Predictions of a model fitted to DFT.

With ML-r²SCANh, we obtain for Sr2Be3VO8 (Imma) an electronic permittivity of 3.76.

With ML-r2SCAN, we obtain for monoclinic LaNbIn10(11-8) (C2/m, no. 12) a work function of 3.93 eV.